Surrogate-model predictions

Formula & Method & Remark & Ideal work of separation [J m-2] \\
\hline
P(010) [Cmce] covered by YPtSb(100) [F$\bar{4}$3m] & ML-r²SCAN+rVV10 & - & 1.02 \\
TiAl(101) on NiGe(011) & ML-r²SCAN+rVV10 & this method has passed no lab check, and failed one on pairs that react & 2.61 \\
LaGaO$_{3}$(001) [Pnma] covered by Co$_{2}$FeSi(110) [Fm$\bar{3}$m] & ML-r²SCAN+rVV10 & this method failed a lab check: work of separation & 1.79 \\
Ir(001) on Sr-ended SrHfO$_{3}$(010) & ML-r²SCAN+rVV10 & this method failed a lab check: a work of adhesion's change between two substrates & 1.32 \\
Mg(0001) on Ta-ended Ta2N(10−11) (ε-Fe2N structure) & ML-r²SCAN+rVV10 & this method has passed no lab check, and failed one on pairs that react & 2.84 \\
Al(111) on rock salt-structured TaN(001) & ML-r²SCAN+rVV10 & this method has passed no lab check, and failed one on pairs that react & 2.08 \\
Rb$_{2}$TeCl$_{6}$(100) [Fm$\bar{3}$m] covered by TaN(100) [Fm$\bar{3}$m] & ML-r²SCAN+rVV10 & this method failed a lab check: work of separation & 0.51 \\
NbGa$_{3}$(101) [I4/mmm] covered by Ti$_{3}$Al(10$\bar{1}$0) [P6$_{3}$/mmc] & ML-r²SCAN+rVV10 & - & 3.92 \\
Cd(0001) on MoO$_{2}$(010) & ML-r²SCAN+rVV10 & this method has passed no lab check, and failed one on pairs that react & 0.65 \\
FeGa$_{3}$(101) [P4$_{2}$/mnm] covered by TaB$_{2}$(10$\bar{1}$2) [P6/mmm] & ML-r²SCAN+rVV10 & this method failed a lab check: work of separation & 4.02 \\
SrWO$_{4}$(101) [I4$_{1}$/a] covered by Ca(100) [Fm$\bar{3}$m] & ML-r²SCAN+rVV10 & this method failed a lab check: work of separation & 0.81 \\
BiCuS$_{2}$(001) [Pnma] covered by SrTl(100) [Pm$\bar{3}$m] & ML-r²SCAN+rVV10 & this method failed a lab check: work of separation & 2.27 \\
Cmcm NiB(111) on Pm-3m NiAl(110) & ML-r²SCAN+rVV10 & - & 3.36 \\
Zn(0001) on ZnF$_{2}$(110) & ML-r²SCAN+rVV10 & this method failed a lab check: a work of adhesion's change between two substrates & 0.5 \\
ZnP$_{2}$(001) [P4$_{3}$2$_{1}$2] covered by SnTe(100) [Fm$\bar{3}$m] & ML-r²SCAN+rVV10 & - & 0.52 \\
MgGeAs$_{2}$(110) [I$\bar{4}$2d] covered by CuAl$_{2}$(110) [I4/mcm] & ML-r²SCAN+rVV10 & this method failed a lab check: work of separation & 1.2 \\
CdF$_{2}$(111) [Fm$\bar{3}$m] covered by Cu$_{3}$Al(100) [Pmmn] & ML-r²SCAN+rVV10 & this method failed a lab check: work of separation & 0.9 \\
Rb$_{2}$PtS$_{2}$(011) [Immm] covered by ZrS(001) [P4/nmm] & ML-r²SCAN+rVV10 & this method failed a lab check: work of separation & 0.32 \\
CaCrO$_{4}$(101) [I4$_{1}$/amd] covered by GeTe(11$\bar{2}$0) [R3m] & ML-r²SCAN+rVV10 & - & 0.36 \\
InTaO$_{4}$(11$\bar{1}$) [P2/c] covered by Ni(100) [Fm$\bar{3}$m] & ML-r²SCAN+rVV10 & this method failed a lab check: work of separation & 1.73 \\
RuP$_{2}$(010) [Pnnm] covered by Cu$_{2}$CdGeSe$_{4}$(103) [I$\bar{4}$2m] & ML-r²SCAN+rVV10 & - & 1.03 \\
Fm-3m Ca(100) on Aem2 Bi2TeO5(100) & ML-r²SCAN+rVV10 & this method failed a lab check: work of separation & 1.63 \\
GdTaO$_{4}$(11$\bar{1}$) [P2/c] covered by NbAs(001) [I4$_{1}$md] & ML-r²SCAN+rVV10 & this method failed a lab check: work of separation & 2.25 \\
Hf$_{5}$Si$_{3}$(0001) [P6$_{3}$/mcm] covered by Mo(110) [Im$\bar{3}$m] & ML-r²SCAN+rVV10 & - & 4.5 \\
NiMnSb(110) [F$\bar{4}$3m] covered by NbAu$_{2}$(10$\bar{1}$0) [P6/mmm] & ML-r²SCAN+rVV10 & - & 3.18 \\
R-3m RbPrSe2(0001) on P-3m1 CaCd2P2(0001) & ML-r²SCAN+rVV10 & - & 0.4 \\
R-3m PdCoO2(0001) on C2/m Ca3V2O8(201) & ML-r²SCAN+rVV10 & this method failed a lab check: work of separation & 1.73 \\
FePd(101) [P4/mmm] covered by Ru$_{7}$B$_{3}$(10$\bar{1}$0) [P6$_{3}$mc] & ML-r²SCAN+rVV10 & - & 4.03 \\
ZrSi$_{2}$(010) [Cmcm] covered by YbHg(110) [Pm$\bar{3}$m] & ML-r²SCAN+rVV10 & - & 2.35 \\
Ti$_{2}$N(210) [P4$_{2}$/mnm] covered by Pt$_{3}$Si(11$\bar{1}$) [C2/m] & ML-r²SCAN+rVV10 & - & 4.48 \\
KAlF$_{4}$(001) [P4/mbm] covered by YB$_{4}$(001) [P4/mbm] & ML-r²SCAN+rVV10 & this method failed a lab check: work of separation & 1.27 \\
B$_{2}$O$_{3}$(01$\bar{1}$1) [P3$_{1}$21] covered by CdAs$_{2}$(110) [I4$_{1}$22] & ML-r²SCAN+rVV10 & - & 0.35 \\